{"formula": "Al32.5B4.8Zr4.3Si1.7O34N22.7 glass", "xc": "ML-r2SCAN with HSE06's shift", "remark": "a learned potential made the glass; this method failed a lab check", "estimated optical band gap Eg from the Tauc plot [eV]": 4.15}
{"formula": "triclinic Al31Bi2P15As16", "sg": "No. 1", "xc": "ML-HSEsol", "ΔHf [eV per atom]": -0.56}
{"formula": "Ba3Sc(CO3)F7", "sg": "Cmcm", "case": "(221) surface, from the bulk band edges", "xc": "ML-DFT (r2SCAN)", "ionization potential [eV]": 6.91}
{"formula": "rhombohedral CoNi5Te8Ir3", "sg": "No. 148", "xc": "ML-DFT (r2SCAN)", "plasma frequency ωp [eV]": 2.43}
{"formula": "monoclinic Nb6S", "sg": "No. 15", "case": "paired S-on-Nb and Nb-on-S antisites, charge: 0", "xc": "ML-DFT (r2SCAN)", "ΔE for site exchange of a nearby atom pair [eV]": 2.08}
{"formula": "Ga0.625In0.375P/AlSb0.0625As0.9375 heterojunction, pseudomorphic on GaAs(001)", "xc": "ML-HSE06+SOC", "remark": "this method failed a lab check", "ΔEv (In0.375Ga0.625P relative to AlAs0.9375Sb0.0625) [eV]": -0.06}
{"formula": "orthorhombic LiGaSe2", "sg": "No. 33", "case": "(101) slab", "xc": "ML-BEEF-vdW, on RPBE's structures", "adsorption energy ΔE_ads of COOH calculated with the BEEF-vdW functional [eV]": 0.19}
{"formula": "monoclinic La2CaSnO6", "sg": "No. 14", "xc": "ML-DFT (r2SCAN)", "electronic part of the relative permittivity (εel)": 4.13}
{"formula": "Si29.8Al6.5O52.2N11.5 glass", "xc": "ML-DFT (r2SCAN)", "remark": "a learned potential made the glass", "estimated bandgap with tail states [eV]": 4.11}
{"formula": "CdS/Al0.625Ga0.375As0.4375Sb0.5625 heterojunction, pseudomorphic on GaSb(001)", "xc": "ML-HSE06+SOC", "remark": "this method failed a lab check", "ΔEc (Al0.625Ga0.375As0.4375Sb0.5625 relative to CdS) [eV]": 0.89}
{"formula": "Sn2Nb2O7", "sg": "Pm", "xc": "ML-DFT (r2SCAN)", "high-frequency dielectric constant ε∞ (r2SCAN)": 6.04}
{"formula": "Mg in Al at 550 K", "xc": "ML-DFT (r2SCAN)", "intergranular segregation free energy [eV]": -0.32}
{"formula": "monoclinic FrKCe2Ag2S6", "sg": "No. 14", "xc": "ML-r2SCAN and r2SCAN+rVV10", "electronic part of the relative permittivity (εel)": 6.74}
{"formula": "hexagonal YCu5 (0001) on hexagonal MoSe2 (0001)", "xc": "ML-r2SCAN+rVV10", "remark": "this method failed a lab check", "interface separation energy [J/m²]": 1.10}
{"formula": "tetragonal Ba2ZrO4 (001) contacted by orthorhombic CuTe (001)", "xc": "ML-r2SCAN+rVV10 with HSE06 band edges", "remark": "this method failed a lab check", "Schottky barrier Φn [eV]": 3.69}
{"formula": "ZrTe2 contact to single-layer BiOI", "xc": "ML-r2SCAN+rVV10 with HSE06 band edges", "remark": "this method failed a lab check", "Schottky barrier Φn [eV]": 0.18}
{"formula": "orthorhombic La6Al2Zn4Ag6O13", "sg": "No. 25", "case": "paired O-on-Zn and Zn-on-O antisites, charge: 0", "xc": "ML-DFT (r2SCAN)", "ΔE for site exchange of a nearby atom pair [eV]": 3.26}
{"formula": "monoclinic Li7Zn16AgO23", "sg": "No. 14", "xc": "ML-DFT (r2SCAN)", "estimated band gap [eV]": 0.30}
{"formula": "monoclinic La2NiCoO6", "sg": "No. 14", "case": "(110) slab, from the bulk band edges", "xc": "ML-r2SCAN+U", "ionization potential [eV]": 5.20}
{"formula": "P21/c Bi2O3(10-1) on Fm-3m TbN(100)", "xc": "ML-r2SCAN+rVV10", "remark": "this method failed a lab check", "interface separation energy [J/m²]": 0.90}
{"formula": "Ta5NbIr4Zn2Pd4Sb2", "sg": "Amm2", "xc": "ML-hybrid DFT (HSE06)", "estimated band gap [eV]": 0.00}
{"formula": "4H-type SiC (11−20) with a V (110) overlayer", "xc": "ML-r2SCAN+rVV10", "remark": "this method failed a lab check", "work of interfacial separation per unit area [J/m²]": 4.39}
{"formula": "tetragonal ScTaAg", "sg": "No. 129", "case": "(101) slab", "xc": "ML-r2SCAN+rVV10", "specific surface energy [J/m²]": 2.06}
{"formula": "Ga2Si4O11", "sg": "P-1", "case": "Ga and Si on each other's sites, charge: 0", "xc": "ML-r2SCAN+rVV10", "ΔE for site exchange of a nearby atom pair [eV]": 0.82}
{"formula": "ZrGa2 deposited on Si (111), with segregated Te", "xc": "ML-DFT (r2SCAN)", "interface energy E_int [J/m²]": 0.96}
{"formula": "triclinic Ca2TiSnSi2O10", "sg": "No. 2", "case": "copper interstitial defect (Cu_i)", "xc": "ML-r2SCAN with HSE06 band edges", "remark": "further charges may be stable", "trap level Et − Ev (+/0) [eV]": 4.01}
{"formula": "tetragonal In2Rh4O9", "sg": "No. 114", "case": "substitutional cobalt impurity at the rhodium site (Co_Rh), at the chemical potential limit most favorable to the defect", "xc": "ML-r2SCAN with HSE06 band edges", "remark": "further charges may be stable", "defect formation energy with EF halfway between the VBM and CBM [eV]": 0.26}
{"formula": "rhombohedral Tm2LuNi3B7", "sg": "No. 146", "xc": "ML-r2SCAN, from the Fermi surface", "average plasma frequency [eV]": 2.39}
{"formula": "cubic GaAs (110) contacted by tetragonal YSi2 (101)", "xc": "ML-r2SCAN+rVV10 with HSE06 band edges", "remark": "this method failed a lab check", "Schottky barrier Φn [eV]": 0.78}
{"formula": "SrYCuTeS2", "sg": "Cmcm", "xc": "ML-hybrid DFT (HSE06)", "electronic part of the relative permittivity (εel)": 6.02}
{"formula": "monoclinic Ru3O7", "sg": "No. 11", "case": "(100) slab", "xc": "ML-r2SCAN+rVV10", "specific surface energy [J/m²]": 1.02}
{"formula": "crystalline Ti3Au on amorphous ZrO2 with 2 O/nm² between them", "xc": "ML-DFT (r2SCAN)", "remark": "a learned potential made the glass; this method failed a lab check", "WF_eff [eV]": 3.65}